Surrogate-model predictions

* monoclinic HfO2 (P21/c), extra, interstitial Co atom beside a vacancy on the O site: surrogate HSE06 fixed-charge binding energy for v_O(+1) + Co_i(+1) → v_O–Co_i(+2) 0.56 eV
* 4H-SiC (P63mc), Cd substituting for C as a nearest neighbour of one S atom in place of a host Si atom: ML-HSE06 (remark: shallow levels aren't counted) ε(-1/-2) above the valence band maximum 3.09 eV
* θ-Al2O3, interstitial F atom adjacent to the Sr_Al substitutional defect: ML-estimated HSE06 charge-conserving binding energy for Sr_Al(+1) + F_i(0) → Sr_Al–F_i(+1) 1.3 eV
* c-Si, complex of an indium atom occupying a silicon site and zinc in place of one silicon atom: estimated HSE06 complex binding energy, In_Si(-1) + Zn_Si(0) → In_Si–Zn_Si(-1) 1.09 eV